Values estimated by a neural network for possibly hypothetical materials (not calculations).

| Crystal | Theory | Unrelaxed work of separation [J/m²] |
|---|---|---|
| monolayer BiOCl on ZrSiS | ML-r2SCAN+rVV10 | 0.23 |